Surrogate-model predictions for possibly hypothetical materials (not first-principles results):

compound, space group, theory, remark, result
amorphous Ta56Zn44 oxide, -, ML-r²SCAN+rVV10, a learned potential made the glass, density ρ 7.22 g/cm³
amorphous Si86Ca14 oxynitride with 50% N, -, ML-r²SCAN+rVV10, a learned potential made the glass, ΔEf -2.01 eV per atom
Pt2Sn2NiCa3O12, #62, ML-r²SCAN, -, hole effective mass mh* 3.06 m_e
In0.4375Ga0.5625As/AlAs0.5Sb0.5 on GaSb(001), -, ML-HSE06+SOC, this method failed a lab check, conduction band discontinuity ΔEc (positive if higher in AlAs0.5Sb0.5) 0.97 eV